Please note that all values here are machine-learned estimates of the indicated method's results, not actual calculations or measurements. Some random noise has been added.

The binding energy (positive if they attract) (between neutral defects) that ML-estimated HSE06 assigns to the complex formed by a gold interstitial defect and calcium on the silicon site in zinc blende Si0.5Ge0.5 (atomically ordered alloy) is 2.4 eV.
System: a cluster of one C substituted next to a vacancy in Si with a single N interstitial attached; functional: ML-estimated HSE06; capture energy (drop in energy on adding one neutral interstitial to the neutral cluster): 4.4 eV.
Note that the ML-estimated HSE06 binding energy (positive if they attract) (between neutral defects) for interstitial C next to interstitial F in diamond-cubic Ge (Fd-3m) is about 1.8 eV.
Method: ML-estimated HSE06; property: complex binding energy for neutral pair from neutral constituents (isolated defects minus complex); structure: a vacancy of Ge next to As on Ge's site in zinc-blende SiGe (F-43m, an ordered alloy); value: 1.72 eV.
